Estimates, from a fitted model

Key facts about Li2CuH6O9N2
• ML-estimated volume per atom: 9.49 Å³
Key facts about FeCoOs intermetallic
• ML-estimated Poisson's ratio: 0.33
Key facts about Na3Y2Er3Se9
• ML-estimated band gap energy: 2.77 eV
Key facts about the rhenium molybdenum silicide Re0.99Mo4.01Si3
• ML-estimated Debye θ: 460 K
Key facts about ErP0.2As0.8O4
• ML-estimated C12: 31 GPa
Key facts about the niobium vanadium nitride Nb2V2N3
• ML-estimated elastic modulus: 360 GPa
Key facts about InPd3Si4
• ML-estimated formation enthalpy: -0.37 eV atom⁻¹
Key facts about the praseodymium iridium carbide PrIrC2 (P41)
• ML-estimated lattice constant a: 0.4614 nm
Key facts about HO3
• ML-estimated static dielectric constant: 4.11
Key facts about ClO4PrTm2 (P4/mmm)
• ML-estimated band gap energy: 2.76 eV
Key facts about PSe4Tb
• ML-estimated formation enthalpy: -1.00 eV atom⁻¹
Key facts about K4Na1.92Li0.08TeO6
• ML-estimated modulus of compression: 36.5 GPa
Key facts about Cs2Li0.75Na0.25FeC6N6
• ML-estimated volume per atom: 18.56 Å³
Key facts about the cesium erbium silver chloride Cs2ErAgCl6
• ML-estimated formation enthalpy: -2.24 eV atom⁻¹
Key facts about the gadolinium hafnium sulfide Gd2HfS5 [Pnnm]
• ML-estimated modulus of compression: 96 GPa
Key facts about BiOBr0.9I0.1 (P4/nmm)
• ML-estimated lattice constant a: 0.3593 nm